Estimated by a model fitted to DFT

| formula | space group | case | theory | remark | result |
|---|---|---|---|---|---|
| monoclinic HfO2 | P21/c | Li-Y pair (Li_Hf–Y_Hf) | surrogate hybrid DFT (HSE06) | shallow levels aren't counted | acceptor level (0/−) below E_c 4.6 eV |
| 4H-SiC | P63mc | C-Re pair (C_Si–Re_C) | surrogate hybrid DFT (HSE06) | - | pairing energy for Fermi energy at the conduction band edge (positive means attraction) 2.47 eV |
| alpha-Al2O3 | R-3c | C on Al's site next to interstitial Be | estimated hybrid DFT (HSE06) | - | pairing energy for C_Al′ + Be_i^{×} -> (C_Al-Be_i)′ (positive means attraction) 4.95 eV |
| beta-Ga2O3 | C2/m | Mg-Mo pair (Mg_Ga–Mo_Ga) | ML-estimated hybrid DFT (HSE06) | - | pairing energy for neutral defects (positive means attraction) 2.84 eV |